A fitted model's guesses (not calculations):

Al0.74Ge0.26O1.63 glass; ML-r2SCAN (remark: a learned potential made the glass); static dielectric constant 9
amorphous Zn78Co22 oxide; ML-r2SCAN (remark: a learned potential made the glass); static dielectric constant 13